According to ML-r2SCAN+U+rVV10, the (-114) surface of Na5Ti6O12 (P-1) has an E_surf of 0.99 J m-2. According to ML-r2SCAN meta-GGA, the (105) facet of orthorhombic Sc₆Ru₅Ir (Immm) has an E_surf of 2.17 J m-2. At the ML-r2SCAN+rVV10 level, the (101̄7) facet of rhombohedral Ce₂SeBr₂ (R3̄m) shows an E_surf of 0.34 J m-2. According to ML-r2SCAN+U, the (0001) facet of rhombohedral SrAl₂ThO₆ (R32) has an E_surf of 1.59 J m-2.